Estimates from a network trained on simulations (not calculations).

[ML-r2SCAN with hybrid band edges] amorphous Zr0.6P0.4O2.2 deposited on monolayer WS2 (remark: a learned potential made the glass; this method failed a lab check): electron barrier = 1.62 eV